Surrogate-model predictions for materials that may not exist

We ran ML-r²SCAN on the InGaP2(110)/Pt2Si interface and found that its energy per unit interface area is 0.7 J/m^2. We ran ML-r²SCAN+U on CuPtO3 (C2/m) and found that its estimated band gap E_g is 0.9 eV. When Ag vacancy in AgCd2AlTe4 (I-42m) (in the growth that favours it most) is calculated with ML-r²SCAN+rVV10 with HSE06 band edges (remark: further charges may be stable), the formation energy with the Fermi level at midgap is 0.0 eV. When Fe0.62Ti0.3Al0.08 metallic glass is calculated with ML-r²SCAN (remark: a learned potential made the glass), the formation energy is 0.0 eV per atom.